Properties predicted by machine learning for real and hypothetical materials.

With ML-r2SCAN+rVV10, we obtain for monoclinic Ca1 I6 Sr2 [C2/m] a formation energy of -1.90 eV per atom.